Neural-network predictions for real and hypothetical materials:

Calculations on melt-quenched amorphous Zr53Co27Ni20 with ML-r2SCAN (remark: a learned potential made the glass) yield a density of 7.49 g/cm³.
Calculations on CsTlPbF6 (P312) with ML-r2SCAN yield a formation energy of -2.42 eV per atom.
Calculations on glassy ZrO2-Sc2O3 (molar ratio 85.7:14.3) with ML-r²SCAN+rVV10 (remark: a learned potential made the glass) yield a formation energy of -3.70 eV/atom.
Calculations on LiAgZnSiO4 (Pc) with ML-r2SCAN yield an electron effective mass of 0.45 electron masses.
With ML-r²SCAN+rVV10, we obtain for glassy ZnO-SnO2-TeO2-In2O3 (molar ratio 33.9:29.5:27.3:9.3) (remark: a learned potential made the glass) a formation energy of -1.62 eV/atom.
With ML-r²SCAN+rVV10, we obtain for glassy Si0.61Al0.34Ca0.05O0.68N0.73 (remark: a learned potential made the glass) a density of 2.91 g/cm³.
Calculations on the (11-20) surface of Mg2GaAsTe2 (P3m1) with ML-r²SCAN+rVV10 yield an ionization energy of 5.42 eV.
Calculations on BaPb2 (Pnma) with ML-r2SCAN yield a bulk modulus of 26.6 GPa.
With ML-r²SCAN+U, we obtain for YHfW2O8 (Pm) a formation energy of -2.90 eV per atom.
With ML-HSE06, we obtain for DyAgOSe (P4/nmm) an electronic permittivity of 6.40.
Calculations on Ru3Ir on amorphous Al2O3 with 4.5 O/nm² between them with ML-r2SCAN (remark: a learned potential made the glass) yield a unrelaxed work of separation of 1.66 J/m².
Calculations on Cl_O in YMnAsO6 (P312) with ML-HSE06 (remark: further charges may be stable) yield a transition level above valence band (+1/0) of 3.10 eV.